These calculated values have been blurred a little, so none is exact.

In the case of H migration by the interstitial mechanism in GaAs (F-43m, zinc-blende, charge +1), the migration barrier (in all three dimensions) from approximate DFT (r2SCAN) is 0.43 eV.
The table lists the approximate DFT (r2SCAN) migration barrier (within the (0 0 1) plane) for vacancy-assisted diffusion of substitutional Cl on Se sites in bulk 2H-WSe2 (P63/mmc, q=+1) as about 3.2 eV.
Approximate hybrid DFT (HSE06) | Mn_{i} diffusion in rutile GeO2 (P42/mnm, q=+1, unpaired electrons: 4) (remark: At the lowest form or the saddle a carrier is only weakly bound, and spreads over much of the supercell) | migration barrier (along [0 0 1]) | about 0.63 eV
The approximate hybrid DFT (HSE06) data give the migration barrier (in all three dimensions) for La_{i} diffusion in zinc blende GaP (F-43m, q=+3) as about 1.1 eV.
The approximate hybrid DFT (HSE06) data give the migration barrier (in all three dimensions) for F_{i} diffusion in zinc blende BAs (F-43m, q=-1) as about 0.96 eV.
The approximate hybrid DFT (HSE06) data give the migration barrier (in all three dimensions) for S migration by the interstitial mechanism in Sc2O3 (Ia-3, bixbyite, charge +2) as about 1.37 eV.
The entry for B_{i} diffusion in zinc blende ZnS (F-43m, q=-1) records the approximate hybrid DFT (HSE06) migration barrier (in all three dimensions) as about 0.64 eV.
Checked the approximate DFT (r2SCAN) migration barrier (in all three dimensions) for vacancy-assisted diffusion of substitutional Cu on Cd sites in zinc blende CdTe (F-43m, q=-2, unpaired electrons: 1) and got 0.64 eV.
For reference, the approximate hybrid DFT (HSE06) migration barrier (in all three dimensions) for Ni_{i} diffusion in zinc blende ZnS (F-43m, q=0) is 0.50 eV.
The entry for Ta_{i} diffusion in α-quartz GeO2 (P3121, q=+2, unpaired electrons: 1) (remark: In r2SCAN a form with the displaced host atom further from the guest, or the host further rearranged, lies up to 0.3 eV below the lowest compact form) records the approximate hybrid DFT (HSE06) migration barrier (along [0 0 1]) as about 1.06 eV.
Property: migration barrier (in all three dimensions); system: vacancy-assisted diffusion of substitutional O on C sites in diamond-cubic C (Fd-3m, q=-1, unpaired electrons: 3) (remark: The lowest form's or the saddle's largest moves, in the smaller cell and then in HSE06, add up to over 0.8 Å, so HSE06's value is less sure; If the spin changes on the way, to 1 unpaired electrons, the barrier in r2SCAN could be as low as 4.81 eV; If the spin changes on the way, to 1 unpaired electrons, the barrier in HSE06 could be as low as 5.16 eV); approximate hybrid DFT (HSE06) value: about 5.6 eV.
What does approximate hybrid DFT (HSE06) give for the migration barrier (in all three dimensions) of Li migration by the vacancy mechanism in CaF2 (Fm-3m, fluorite-type, on Ca's site, paired with a vacancy of Ca, charge -3) (remark: The guest and the vacancy have formal charges of one sign, so they may repel, and be kept together only by the definition)? about 1.6 eV.
The approximate hybrid DFT (HSE06) number for the migration barrier (within the (1 0 0) plane) of Li migration by the interstitial mechanism in ZrO2 (P21/c, monoclinic, charge +1) is 1.24 eV.
We report the approximate DFT (r2SCAN) migration barrier (in all three dimensions) for N_{i} diffusion in rock salt TiC (Fm-3m) as 2.68 eV.
For vacancy-assisted diffusion of substitutional F on O sites in rutile GeO2 (P42/mnm, q=+3) (remark: The guest and the vacancy have formal charges of one sign, so they may repel, and be kept together only by the definition), we find the approximate hybrid DFT (HSE06) migration barrier (along [0 0 1]) to be 1.80 eV.
Next is vacancy-assisted diffusion of substitutional F on O sites in wurtzite ZnO (P63mc, q=+3) (remark: The guest and the vacancy have formal charges of one sign, so they may repel, and be kept together only by the definition; The lowest form's or the saddle's largest moves, in the smaller cell and then in HSE06, add up to over 0.8 Å, so HSE06's value is less sure), where approximate hybrid DFT (HSE06) puts the migration barrier (within the (0 0 1) plane) at about 1.53 eV.
